ML-r2SCAN meta-GGA gives ZrV on amorphous ZrO2 (remark: a learned potential made the glass) an unrelaxed W_sep of 4.17 J/m^2.
ML-r2SCAN meta-GGA gives ScAl₂N₃ (Pbam, no. 55) (temperature: 300) a lattice contribution to the thermal conductivity at 300 K (directional average, single isotope per element, r2SCAN + BTE) of 43 W/m·K.
ML-r2SCAN meta-GGA gives AcAgCr₂O₈ (P3̄m1, no. 164) a m_h of 7.9 m_0.
ML-HSE06 hybrid DFT gives YTh₂N (P6₃/mmc, no. 194) an estimated bandgap of 0.00 eV.
ML-r2SCAN with HSE06 band edges predicts that GaN(0001) with a FeAs overlayer (remark: this method failed a lab check) has an electron Schottky barrier of 0.74 eV.
ML-r2SCAN with HSE06 band edges gives Mg2La on H-terminated diamond(001) (remark: this method failed a lab check) an electron Schottky barrier of 4.16 eV.
ML-HSE06 hybrid DFT predicts that Ag₂AsCr₃S₆ (P6̄2m, no. 189) has an estimated bandgap of 0.00 eV.
ML-r2SCAN meta-GGA predicts that a (311)-oriented surface of AuLiAl (Fddd, no. 70) has a surface formation energy of 0.90 J/m^2.